# Approximate values from a learned model (not first-principles results)

| formula | space group | functional | estimated energy gap [eV] |
|---|---|---|---|
| Cs9Ti3ZnCO12 | I4/mmm | ML-r2SCAN+rVV10 | 0.25 |